crystal & symmetry & system & theory & remark & result \\
\hline
Cr4 Ni15 Zn1 & #123 & - & ML-r2SCAN meta-GGA & - & predicted E$_g$ 0.0 eV \\
interface between CoAl (110) and VN (001) & - & - & ML-r2SCAN+rVV10 & this method failed a lab check & work of interfacial separation per unit area 2.1 J/m^2 \\
RaBaGd4O8 & Pmc21 & - & ML-PBE0 & - & high-frequency dielectric constant 3.9 \\
Al1 Os1(331) surface & #227 & - & ML-r2SCAN meta-GGA & - & work function 4.8 eV \\
C2/m CuAl(11-2) on I23 Bi12SnO20(110) & - & - & ML-r2SCAN+rVV10 with HSE06 band edges & this method failed a lab check & electron Schottky barrier 0.7 eV \\
Hf$_{21.4}$Ti$_{9.6}$K$_{4.6}$O$_{64.3}$ glass & - & - & ML-r2SCAN+rVV10 & a learned potential made the glass & Young's modulus E 117 GPa \\
B1 Rb1 Se3 & #14 & F-on-Se substitution (F$_{\mathrm{Se}}$), defect formation energy minimized over growth conditions & ML-r2SCAN+rVV10 with HSE06 band edges & further charges may be stable & formation energy (E$_F$ = E$_g$/2) 1.1 eV \\
BaSrTi$_2$O$_6$ (110) (I4mm) [perovskite (100)]/Ba$_3$GeO (010) (Pnma) interface & - & - & ML-r2SCAN+rVV10 with HSE06 band edges & - & barrier height for holes going from BaSrTi$_2$O$_6$ to Ba$_3$GeO -3.3 eV \\
BaCO$_3$ (101) (Pnma)/Zn$_3$P$_2$ (001) (P4$_2$/nmc) interface & - & - & ML-r2SCAN+rVV10 with HSE06 band edges & - & barrier height for holes going from BaCO$_3$ to Zn$_3$P$_2$ -4.0 eV \\
V6NiGa & R-3m & (11-20) surface & ML-r2SCAN meta-GGA & - & work function 4.1 eV \\
Gd4 Li2 Np1 O11 Y1 & #2 & neutral O-site vacancy (V$_{\mathrm{O}}$), O-rich & ML-r2SCAN meta-GGA & - & energy of formation 5.3 eV \\
Zn0.25Cd0.5Mg0.25Te/MgTe on CdTe(001) & - & - & ML-HSE06 + spin-orbit coupling & this method failed a lab check & barrier height for holes going from Zn$_{0.25}$Cd$_{0.5}$Mg$_{0.25}$Te to MgTe 0.6 eV \\
Mg3 O2 Se1 & #9 & Mn-on-Mg substitution (Mn$_{\mathrm{Mg}}$), defect formation energy minimized over growth conditions & ML-r2SCAN+rVV10 with HSE06 band edges & further charges may be stable & formation energy (E$_F$ = E$_g$/2) 0.1 eV \\
As1 La2 Mg3 P4 Y2(210) surface & #123 & - & ML-r2SCAN+rVV10 & - & work function 3.1 eV \\
Si–Y–O–N glass (24.7 at.% Si, 14.5 at.% Y, 40.1 at.% O and 20.7 at.% N) & - & - & ML-r2SCAN meta-GGA & a learned potential made the glass & dielectric constant κ (static) 11 \\
TlAlAs2 & P-4m2 & - & ML-HSE06 hybrid DFT & - & predicted E$_g$ 0.6 eV \\
Hf$_{12.9}$Ge$_{13.3}$Sr$_{10.7}$O$_{63.1}$ glass & - & - & ML-r2SCAN+rVV10 & a learned potential made the glass & Young's modulus E 82 GPa \\
Cd1 Fe3 Li2 S8 Sc1(010) surface & #15 & from the bulk band edges & ML-HSE06 hybrid DFT & - & ionization energy 6.7 eV \\
monolayer ZrSe2 on Re(0001) & - & - & ML-r2SCAN+rVV10 with HSE06 band edges & this method failed a lab check & electron Schottky barrier 0.3 eV \\
O4 Sc4 Te3(001) surface & #38 & - & ML-r2SCAN meta-GGA & - & work function 5.2 eV \\
junction between LaGaO$_3$ and La$_{0.5}$Y$_{0.5}$Al$_{0.5}$Sc$_{0.5}$O$_3$, strained to NaSbTe$_3$ (001) & - & - & an ML model of a dielectric-dependent hybrid + spin-orbit coupling & this method failed a lab check & barrier height for electrons going from LaGaO$_3$ to La$_{0.5}$Y$_{0.5}$Al$_{0.5}$Sc$_{0.5}$O$_3$ 0.9 eV \\
Al1 In4 Se8 & #216 & - & ML-r2SCAN meta-GGA & - & predicted E$_g$ 0.0 eV \\
In1 Ne1 P3 & #9 & S-on-P substitution (S$_{\mathrm{P}}$), defect formation energy minimized over growth conditions & ML-r2SCAN with HSE06 band edges & further charges may be stable & formation energy (E$_F$ = E$_g$/2) 0.9 eV \\
junction between KTa$_{0.25}$Nb$_{0.75}$O$_3$ and SrTiO$_3$, strained to K$_{0.5}$Ag$_{0.5}$NbO$_3$ (001) & - & - & an ML model of a dielectric-dependent hybrid + spin-orbit coupling & this method failed a lab check & barrier height for holes going from KTa$_{0.25}$Nb$_{0.75}$O$_3$ to SrTiO$_3$ -0.3 eV \\
NiCoB glass (atomic ratio Ni:Co:B = 53:22:25) & - & - & ML-r2SCAN meta-GGA & a learned potential made the glass & volumetric mass density 8.3 g cm⁻³ \\
Be15 Mg1 O16 & #8 & - & ML-r2SCAN+U & - & shear modulus G 140 GPa \\
samarium niobate & #141 & - & ML-r2SCAN meta-GGA & 4f levels left out & predicted E$_g$ 4.6 eV \\
magnesium germanium nitride & #166 & Mg on the Ge site (Mg$_{\mathrm{Ge}}$) & ML-HSE06 hybrid DFT & further charges may be stable & (-1/0) level relative to the valence band maximum 0.2 eV \\
Mo1 O4 Pt1 & #113 & - & ML-r2SCAN+U & - & shear modulus G 81 GPa \\
Ca2 Cl10 K1 Tl3 & #52 & - & ML-r2SCAN meta-GGA & - & optical dielectric constant calculated with r2SCAN 3.1 \\
Ag3 Nb1 Ni1 O5 & #2 & - & ML-r2SCAN+U & - & B$_0$ 119 GPa \\
Al2 Mg1 P4 Si1 & #8 & Al-site vacancy (V$_{\mathrm{Al}}$), defect formation energy minimized over growth conditions & ML-r2SCAN with HSE06 band edges & further charges may be stable & formation energy (E$_F$ = E$_g$/2) 3.3 eV \\